Machine-learning estimates, not calculations

## film of zinc-blende BN(110) on LuNbO4(010)
ML-r2SCAN+rVV10 results
work of separation: 1.72 J/m²

## film of tetragonal MoO2(001) on PdCoO2(0001)
ML-r2SCAN+rVV10 results
work of separation: 2.81 J/m²

## film of tetragonal GeO2(100) on LaOBr(001)
ML-r2SCAN+rVV10 results
work of separation: 0.22 J/m²

## film of TbHg(100) on tetragonal BaTiO3(110)
ML-r2SCAN+rVV10 results
remark: this method failed a lab check: work of separation
work of separation: 2.09 J/m²

## film of NaYS2(0001) on PbI2(0001)
ML-r2SCAN+rVV10 results
work of separation: 0.26 J/m²

## F-43m LiAlSi(100) on C2/m Ga2O3(100)
ML-r2SCAN+rVV10 results
work of separation: 1.08 J/m²

## Pna21 BeSiN2(010) on I-42d ZnCN2(110)
ML-r2SCAN+rVV10 results
work of separation: 1.22 J/m²

## film of NaMgF3(010) on ZnGeP2(100)
ML-r2SCAN+rVV10 results
work of separation: 0.59 J/m²

## I41/amd Zr9S2(101) on Fm-3m Al(111)
ML-r2SCAN+rVV10 results
work of separation: 3.08 J/m²

## film of W2C(010) on OsSi(110)
ML-r2SCAN+rVV10 results
remark: this method failed a lab check: work of separation
work of separation: 4.67 J/m²

## film of AlN(11-20) on ZnO(11-20)
ML-r2SCAN+rVV10 results
work of separation: 4 J/m²

## film of NiB(111) on YSi(010)
ML-r2SCAN+rVV10 results
work of separation: 2.8 J/m²

## film of MoSi2(101) on Ca4Sb2O(001)
ML-r2SCAN+rVV10 results
remark: this method failed a lab check: work of separation
work of separation: 1.13 J/m²

## film of InGaO3(11-20) on PbZrO3(001)
ML-r2SCAN+rVV10 results
work of separation: 1.99 J/m²

## film of cubic CdS(100) on InGaAs2(100) [zincblende (110)]
ML-r2SCAN+rVV10 results
work of separation: 1.03 J/m²

## film of HfSiS(001) on ScS(100)
ML-r2SCAN+rVV10 results
work of separation: 1.41 J/m²

## F-43m ZrCoBi(100) on P4mm BaTiO3(100)
ML-r2SCAN+rVV10 results
work of separation: 1.92 J/m²

## film of TiB2(0001) on Ta4N5(100)
ML-r2SCAN+rVV10 results
work of separation: 4.48 J/m²

## film of hexagonal YSi2(10-10) on YB6(110)
ML-r2SCAN+rVV10 results
work of separation: 2.22 J/m²

## film of Ni3S2(10-11) on SrO(100)
ML-r2SCAN+rVV10 results
remark: this method failed a lab check: work of separation
work of separation: 0.82 J/m²

## Cr(110) deposited on fluorite-structured NiSi2(111)
ML-r2SCAN+rVV10 results
remark: this method has passed no lab check, and failed one on pairs that react
work of separation: 3.53 J/m²

## film of ZrH2(112) on Pd(111)
ML-r2SCAN+rVV10 results
work of separation: 3.86 J/m²

## film of PtSn(10-10) on NaYS2(10-14)
ML-r2SCAN+rVV10 results
remark: this method failed a lab check: work of separation
work of separation: 0.75 J/m²

## V(110) deposited on WSi-terminated W5Si3-structured W5Si3(110)
ML-r2SCAN+rVV10 results
remark: this method has passed no lab check, and failed one on pairs that react
work of separation: 5.37 J/m²